BiScSe3 (R3m); ML-r²SCAN+rVV10; incompressibility 37.3 GPa
FrU(PO4)2 (P21); ML-r²SCAN+U; incompressibility 34.5 GPa